Wherever a method is named below, the value is a machine-learned estimate of what it would give, not a calculation or measurement. Some random noise has been added.

If you need the trapping energy (energy released when the neutral cluster binds one more neutral interstitial) for Si-I containing an extra titanium atom between lattice sites attached to a single Ge2V defect, ML-HSE06 gives about 3.3 eV.
Checked the ML-HSE06 binding energy Eb (neutral pair from neutral constituents, isolated defects minus complex) for interstitial Cu next to interstitial S in diamond cubic Si (Fd-3m) and got 1.2 eV.
Our ML-HSE06 estimate of the binding energy (separated minus paired, all defects neutral) for a single silver adatom and the zirconium adatom on neighbouring sites in 1L-MoS₂ is 2.1 eV.
For the Ti_i defect located at the SiGe(100)/HfGe boundary (remark: an idealized interface), the ML-r2SCAN segregation energy (energy change on moving the dopant from inside the semiconductor to its most stable interface site) is -2.16 eV.
In the ML-r2SCAN description of Nb-terminated niobium diboride (0001) (aluminium diboride type) covered first with an amount of oxygen equivalent to 1/3 ML and then with lithium(110) (remark: not checked against measurements), the relaxed separation work is 2.2 J m⁻².
Within ML-HSE06, the complex binding energy (neutral defects, positive means attraction) for a pair made of a substitutional silicon impurity at the nitrogen site and a substitutional sulfur impurity at the nitrogen site (Si_N–S_N) in alpha-GaN comes to 2.4 eV.
The ML-HSE06 value of the association energy (neutral defects, positive if bound) for the $\mathrm{Ba_{Si}}$–$\mathrm{Sb_{Si}}$ pair in diamond cubic Si (Fd$\bar{3}$m, no. 227) is 1.59 eV.
Within ML-HSE06, the Eb (isolated defects minus complex) for neutral defects for Ni on Si's site next to interstitial Cu in diamond cubic Si (Fd-3m) comes to 1.8 eV.
The ML-HSE06 number for the binding energy (positive if they attract) (between neutral defects) of Se on O's site next to interstitial Ta in InGaZnO4 (P2/m, an ordered alloy) is -0.3 eV.
Property: complex binding energy for neutral defects (positive = bound); system: an Al interstitial defect paired with an Al interstitial defect in zinc blende SiGe (F-43m, an ordered alloy); ML-HSE06 value: 0.92 eV.
In ML-HSE06, the association energy (> 0 is attractive) for neutral pair from neutral constituents associated with the V_Y-Mo_i associate in cubic Y2O3 is 9.97 eV.
As for a single zirconium interstitial located at the SiGe(110)/cadmium boundary (remark: an idealized interface), the interfacial dopant segregation energy with ML-r2SCAN comes out at about -2.4 eV.
In the case of bismuth(0001) on thorium dioxide (111) (fluorite type) with 6.6 atoms/nm² of titanium where the two meet (remark: not checked against measurements), the relaxed separation work (lower of the values for leaving the impurity on the film or on the substrate) from ML-r2SCAN is 0.99 J m⁻².
In the case of a Zn-site vacancy next to the Na interstitial in zinc selenide (ZnSe), the pair binding energy (neutral defects, positive means attraction) from ML-HSE06 is 4.1 eV.
Result for the interface between ruthenium aluminide (110) and Re-terminated rhenium diboride (0001) (rhenium diboride type) containing sulfur at an areal density of 2.0 nm^-2 (remark: this method has passed no lab check, and failed one on pairs that react), ML-r²SCAN+rVV10 level, relaxed separation work (lower of the values for leaving the impurity on the film or on the substrate): 3.34 J m⁻².
Within ML-r²SCAN+rVV10, the relaxed adhesion energy (work per area to split the interface, minimized over which surface keeps the impurity) for thallium(0001) bonded to silica(001) (α-cristobalite structure) with 6.7 boron atoms per square nanometre in between (remark: this method failed a lab check: a work of adhesion's change between two substrates) comes to 0.4 J m⁻².
Density functional theory with ML-r2SCAN puts the minimum segregation energy (interface minus semiconductor interior, at the most favourable site) for Zr₅Ge₃ on silicon(111) with a single antimony atom replacing Si at the interface (remark: an idealized interface) at -1.0 eV.
